{"formula": "Al9 Cu3 Ga2 O18", "sg": "P-1", "case": "(11-1) facet, from the bulk band edges", "xc": "ML-r²SCAN", "ionization energy [eV]": 5.05}